Machine-learning estimates, not calculations

When Fm-3m Ag(100) on P42/mnm MgF2(110) is calculated with estimated r²SCAN+rVV10 (remark: this method failed a lab check: work of separation), the work of separation is 0.5 J/m².